PdIrSb in R-3 by ML-DFT (r2SCAN) -> ω<sub>p</sub> 2.76 eV